Machine-learning estimates, not calculations

2H-molybdenum disulphide in No. 194, Hf at the Mo position adjacent to Si at the Mo position by ML-estimated DFT-HSE06 -> binding energy (positive if they attract) (between neutral defects) 0.37 eV
β-gallium(III) oxide, Fe at the Ga position adjacent to Fe at the Ga position by ML-DFT-HSE06 -> binding energy (positive if they attract) (between neutral defects) 0.1 eV
c-indium(III) oxide, Fe at the In position adjacent to Ti at the In position by ML-DFT-HSE06 -> binding energy (positive if they attract) (Fe_In(0) + Ti_In(+1) → Fe_In–Ti_In(+1)) 0.05 eV
zinc-blende GaSb in F-43m, Ga on Sb's site next to Zr on Ga's site by ML-DFT-HSE06 -> binding energy (positive if they attract) (Fermi level at the valence band's top) 0.51 eV
cubic boron nitride in No. 216, Mg at the B position adjacent to Mn at the B position by ML-estimated DFT-HSE06 -> binding energy (positive if they attract) (Fermi level at the conduction band's bottom) -0.59 eV
α-Al2O3 in R-3c, O on Al's site next to interstitial Ni by ML-estimated DFT-HSE06 -> binding energy (positive if they attract) (between neutral defects) 3.83 eV
α-quartz silicon dioxide, C at the Si position adjacent to Sc at the Si position by ML-predicted DFT-HSE06 -> binding energy (positive if they attract) (between neutral defects) 1.47 eV
diamond cubic silicon, Se on a lattice site adjacent to the Na interstitial by surrogate DFT-HSE06 -> binding energy (positive if they attract) (Se_Si(0) + Na_i(+1) → Se_Si–Na_i(+1)) 0.48 eV
tetragonal hafnium orthosilicate in No. 141, Cl at the O position adjacent to Nb at the Si position by estimated DFT-HSE06 -> binding energy (positive if they attract) (Cl_O(+1) + Nb_Si(+1) → Cl_O–Nb_Si(+2)) -0.09 eV
wurtzite aluminum nitride, Fe at the Al position adjacent to Ta at the Al position by estimated DFT-HSE06 -> binding energy (positive if they attract) (Fe_Al(-1) + Ta_Al(+1) → Fe_Al–Ta_Al(0)) 1.1 eV
m-hafnia, C at the Hf position adjacent to W at the Hf position by ML-estimated DFT-HSE06 -> binding energy (positive if they attract) (Fermi level at mid-gap) 0.95 eV
zinc-blende ZnS, Cl at the S position adjacent to the Ni interstitial by ML-DFT-HSE06 -> binding energy (positive if they attract) (Fermi level at the conduction band's bottom) 0.14 eV
wurtzite zinc(II) oxide, Li at the Zn position adjacent to Sc at the Zn position by estimated DFT-HSE06 -> binding energy (positive if they attract) (Li_Zn(-1) + Sc_Zn(+1) → Li_Zn–Sc_Zn(0)) 0.59 eV
cubic yttria in No. 206, La at the Y position adjacent to W at the Y position by estimated DFT-HSE06 -> binding energy (positive if they attract) (La_Y(-1) + W_Y(-2) → La_Y–W_Y(-3)) 0.27 eV
CuAu-I ordered InGaAs2 in P-4m2, P on In's site next to Sn on In's site, an ordered alloy by ML-estimated DFT-HSE06 -> binding energy (positive if they attract) (Fermi level at mid-gap) -0.36 eV
anatase (titania), Cu interstitial adjacent to the H interstitial by surrogate DFT-HSE06 -> binding energy (positive if they attract) (Fermi level at mid-gap) -0.12 eV
sinoite (disilicon dinitride oxide), I at the O position adjacent to the F interstitial by ML-estimated DFT-HSE06 -> binding energy (positive if they attract) (I_O(+1) + F_i(0) → I_O–F_i(+1)) 1.91 eV
zinc-blende Si$_{0.5}$Ge$_{0.5}$ in No. 216, C at the Ge position adjacent to Cu at the Si position, long-range-ordered alloy by ML-DFT-HSE06 -> binding energy (positive if they attract) (Fermi level at mid-gap) 0.52 eV
diamond-cubic germanium, C on a lattice site adjacent to Te on a lattice site by ML-DFT-HSE06 -> binding energy (positive if they attract) (C_Ge(0) + Te_Ge(+2) + e⁻ → C_Ge–Te_Ge(+1)) 0.17 eV
monoclinic ordered Hf$_{0.5}$Zr$_{0.5}$O$_{2}$ in No. 7, Ge at the Hf position adjacent to a Hf vacancy defect, long-range-ordered alloy by estimated DFT-HSE06 -> binding energy (positive if they attract) (Ge_Hf(0) + v_Hf(-2) → Ge_Hf–v_Hf(-2)) 0.72 eV
tetragonal STO, Cl at the O position adjacent to Ni at the Sr position by ML-estimated DFT-HSE06 -> binding energy (positive if they attract) (Fermi level at the conduction band's bottom) 0.64 eV
cubic calcium fluoride, Ag at the Ca position adjacent to Ni at the Ca position by ML-estimated DFT-HSE06 -> binding energy (positive if they attract) (Ag_Ca(-1) + Ni_Ca(0) → Ag_Ca–Ni_Ca(-1)) 0.32 eV
zinc-blende gallium(III) phosphide in No. 216, Nb at the Ga position adjacent to Ti at the Ga position by ML-predicted DFT-HSE06 -> binding energy (positive if they attract) (Nb_Ga(0) + Ti_Ga(0) → Nb_Ga–Ti_Ga(0)) 0.2 eV
wurtzite gallium(III) nitride, Cl at the N position adjacent to a Ga self-interstitial by estimated DFT-HSE06 -> binding energy (positive if they attract) (between neutral defects) 0.68 eV
zinc-blende GaAs in F-43m, In on Ga's site next to Li on Ga's site by estimated DFT-HSE06 -> binding energy (positive if they attract) (between neutral defects) 0.05 eV
4H-silicon carbide, As at the Si position adjacent to Bi at the C position by ML-DFT-HSE06 -> binding energy (positive if they attract) (As_Si(+1) + Bi_C(+1) → As_Si–Bi_C(+2)) -0.39 eV
zinc-blende indium(III) phosphide, C interstitial adjacent to the F interstitial by ML-predicted DFT-HSE06 -> binding energy (positive if they attract) (C_i(+1) + F_i(-1) → C_i–F_i(0)) 1.15 eV
m-zirconium dioxide, La at the Zr position adjacent to the Cr interstitial by ML-DFT-HSE06 -> binding energy (positive if they attract) (La_Zr(-1) + Cr_i(+3) → La_Zr–Cr_i(+2)) 0.88 eV
quartz-type germania, Y at the Ge position adjacent to the C interstitial by ML-estimated DFT-HSE06 -> binding energy (positive if they attract) (Y_Ge(+1) + C_i(+2) → Y_Ge–C_i(+3)) 0.54 eV
InGaZnO4 in P2/m, Si on Zn's site next to Y on Zn's site, an ordered alloy by ML-predicted DFT-HSE06 -> binding energy (positive if they attract) (Si_Zn(+2) + Y_Zn(+1) + 2 e⁻ → Si_Zn–Y_Zn(+1)) -0.39 eV
rhombohedral LAO, B at the Al position adjacent to Zr at the La position by ML-DFT-HSE06 -> binding energy (positive if they attract) (Fermi level at the valence band's top) 0.06 eV
hexagonal lanthana in No. 164, C at the O position adjacent to Mo at the La position by ML-DFT-HSE06 -> binding energy (positive if they attract) (C_O(+6) + Mo_La(+1) → C_O–Mo_La(+7)) 0.39 eV